Calculated results with some random noise added

compound & space group & case & functional & result \\
\hline
bixbyite yttrium oxide & Ia$\bar{3}$ & Fe hopping between interstitial positions, q = +3, unpaired electrons: 5 & approximate r²SCAN & barrier to long-range migration in three dimensions 1.26 eV \\
wurtzite beryllium oxide & P6$_{3}$mc & H hopping between interstitial positions, q = -1 & approximate r²SCAN & migration barrier in the (0 0 1) plane 1.1 eV \\